Output of a DFT surrogate.

compound	space group	theory	plasma frequency ωp [eV]
AgZn2Al2	R-3m	ML-r2SCAN	8.0
Os12Ni6Ga4Cd2Nb9	C2	ML-r2SCAN	1.9
triiron boride	Cmcm	ML-r2SCAN	4.7
ordered W0.5Mo0.5Ni	Pm	ML-r2SCAN	4.9